Formula	Symmetry	Theory	DD-r²SCANH Eg(min. direct) − Eg(fundamental) [eV]
Si10H10S6O9	Aea2, No. 41	ML-DD-r2SCANH	0.014
POF3	Cc	ML-DD-r2SCANH with spin-orbit coupling	0.036
Ca4MnSe4S	C2/m, No. 12	ML-DD-r2SCANH with spin-orbit coupling	0.107
Ba2SrTeO6	Fm-3m, No. 225	ML-DD-r2SCANH with spin-orbit coupling	0.036
Co3P2Se8	P-3m1, No. 164	ML-DD-r2SCANH with spin-orbit coupling	0.098
BaRaV2O7	P21/m, No. 11	ML-DD-r2SCANH with spin-orbit coupling	0.024
CrTe	P63/mmc, No. 194	ML-DD-r2SCANH with spin-orbit coupling	0.254
MgSr4S5	P3m1, No. 156	ML-DD-r2SCANH with spin-orbit coupling	0.199
Cd3TeS2	Cmc21, No. 36	ML-DD-r2SCANH with spin-orbit coupling	0.000
Y2ZrO5	Cmcm, No. 63	ML-DD-r2SCANH with spin-orbit coupling	0.098
Ca4Sn5SiO16	Pm-3m, No. 221	ML-DD-r2SCANH with spin-orbit coupling	0.053
CaZnO2	P3121, No. 152	ML-DD-r2SCANH with spin-orbit coupling	0.008
K2SiTe4Se3	C2/c, No. 15	ML-DD-r2SCANH with spin-orbit coupling	0.049
Ba4SrO5	I4/m, No. 87	ML-DD-r2SCANH with spin-orbit coupling	0.011
Li2LaGeBiS6	Cc, No. 9	ML-DD-r2SCANH with spin-orbit coupling	0.090
Ga3AlP4	P21, No. 4	ML-DD-r2SCANH with spin-orbit coupling	0.067